Estimates for ideal, clean interfaces

## Zr₅Te₄ (110) (I4/m) covered by erbium antimonide (100) (Fm-3m)
estimated r2SCAN+rVV10 results
ideal work of separation: 0.83 J m-2

## yttrium monosilicide (111) (Cmcm) covered by zirconium nitride (100) (Fm-3m)
estimated r2SCAN+rVV10 results
ideal work of separation: 1.44 J m-2